| Formula | Space group | Functional | Remark | Minimum lattice thermal conductivity [W/(m K)] |
|---|---|---|---|---|
| Cs2NdYTe4 | P2/m, monoclinic | ML-r2SCAN+rVV10 | - | 0.323 |
| Ca5AlAg24B2Rh5 | P-3m1, trigonal | ML-r²SCAN | probably metallic, and in good metals electrons carry most of the heat | 0.615 |
| TlCo7 | P4/mmm, tetragonal | ML-r²SCAN | probably metallic, and in good metals electrons carry most of the heat | 0.89 |
| RbLi3TaAs5Se10 | Pba2, orthorhombic | ML-r2SCAN+rVV10 | - | 0.371 |
| CrBGa2 | I-4m2 | ML-r²SCAN | probably metallic, and in good metals electrons carry most of the heat | 1.39 |
| SbMo6Se8 | R-3, rhombohedral | ML-r²SCAN | probably metallic, and in good metals electrons carry most of the heat | 0.551 |
| LaY6Sc | P4/mmm, tetragonal | ML-r²SCAN | probably metallic, and in good metals electrons carry most of the heat | 0.453 |
| ZrNi3 | P6_3/mmc, hexagonal | ML-r²SCAN | probably metallic, and in good metals electrons carry most of the heat | 1.20 |
| TaAgW6 | P4/mmm, tetragonal | ML-r²SCAN | probably metallic, and in good metals electrons carry most of the heat | 0.85 |
| LaSn6Sc | P4/mmm, tetragonal | ML-r²SCAN | probably metallic, and in good metals electrons carry most of the heat | 0.438 |
| FRhIrGe2 | P4/nmm, tetragonal | ML-r²SCAN | probably metallic, and in good metals electrons carry most of the heat | 0.774 |
| CaLa2Cr2Mg2O12 | C2, monoclinic | ML-r2SCAN+U | - | 1.30 |
| Ti3Pt2C2 | R-3c, rhombohedral | ML-r²SCAN | probably metallic, and in good metals electrons carry most of the heat | 1.23 |
| Sr4ZnMg3 | P4/mmm, tetragonal | ML-r²SCAN | probably metallic, and in good metals electrons carry most of the heat | 0.416 |
| SiZrCr4 | R3m, rhombohedral | ML-r²SCAN | probably metallic, and in good metals electrons carry most of the heat | 1.28 |
| Mn14Nb2CuC3 | Pmmm, orthorhombic | ML-r²SCAN | probably metallic, and in good metals electrons carry most of the heat | 1.32 |
| Ba2Pd | P6_3mc, hexagonal | ML-r²SCAN | probably metallic, and in good metals electrons carry most of the heat | 0.200 |
| Si2Ca2Ga | Imm2 | ML-r²SCAN | probably metallic, and in good metals electrons carry most of the heat | 0.92 |
| Pd5Ga | Cmmm, orthorhombic | ML-r²SCAN | probably metallic, and in good metals electrons carry most of the heat | 0.790 |
| CsPrSiS4 | P2_12_12_1, orthorhombic | ML-r2SCAN+rVV10 | - | 0.448 |
| Co13Ni3 | Pmma, orthorhombic | ML-r²SCAN | probably metallic, and in good metals electrons carry most of the heat | 1.44 |
| La2Ga3Sn3 | Pmmm | ML-r²SCAN | probably metallic, and in good metals electrons carry most of the heat | 0.519 |
| Be3Zn9Ga2Cu2Te16 | P2_1/c, monoclinic | ML-r2SCAN+rVV10 | - | 0.504 |
| Ca3Th2SnN6 | C2/m | ML-r²SCAN | - | 1.09 |